Surrogate-model predictions (not simulated directly).

compound, space group, theory, remark, result
NaLiO, "P42/mnm, tetragonal", ML-r²SCAN, -, electron band mass 0.5 m₀
crystalline Zr3Hf/amorphous hafnium silicate, -, ML-r²SCAN, a learned potential made the glass; this method failed a lab check, effective metal work function 3.9 eV